Estimated by a model fitted to DFT

## Fm-3m ScSe(100) on I4/mmm SnF4(001)
ML-predicted r2SCAN+rVV10 results
remark: this method failed a lab check: work of separation
work of separation: 2.06 J/m²

## Al(110) [Fm-3m]/ZnS(100) [F-43m]
ML-predicted r2SCAN+rVV10 results
remark: this method failed a lab check: work of separation
work of separation: 0.99 J/m²

## SnO2(110) [P42/mnm]/YNiSb(110) [F-43m]
ML-predicted r2SCAN+rVV10 results
work of separation: 1.77 J/m²

## Ni3Se2(10-11) [R32]/Pd3Sn(110) [Pm-3m]
ML-predicted r2SCAN+rVV10 results
work of separation: 1.97 J/m²

## P-3m1 SrMg2Sb2(0001) on I4/mmm Sr4P2O(101)
ML-predicted r2SCAN+rVV10 results
work of separation: 1.07 J/m²

## LaCd(111) [Pm-3m]/V(110) [Im-3m]
ML-predicted r2SCAN+rVV10 results
work of separation: 2.64 J/m²

## P63/mmc Hf(10-11) on I41/amd MoB(001)
ML-predicted r2SCAN+rVV10 results
work of separation: 4.77 J/m²

## Y2C(0001) [R-3m]/YZn(100) [Pm-3m]
ML-predicted r2SCAN+rVV10 results
work of separation: 2.28 J/m²

## Pm-3m BaMoO3(100) on P63/mmc InSe(0001)
ML-predicted r2SCAN+rVV10 results
remark: this method failed a lab check: work of separation
work of separation: 0.76 J/m²

## GeSb2Te4(0001) [R-3m]/AgGaTe2(110) [I-42d]
ML-predicted r2SCAN+rVV10 results
work of separation: 0.2 J/m²

## ThN(100) [Fm-3m]/Ir(100) [Fm-3m]
ML-predicted r2SCAN+rVV10 results
work of separation: 3.95 J/m²

## I-42m Cu2HgGeS4(001) on Fm-3m PbS(100)
ML-predicted r2SCAN+rVV10 results
work of separation: 0.5 J/m²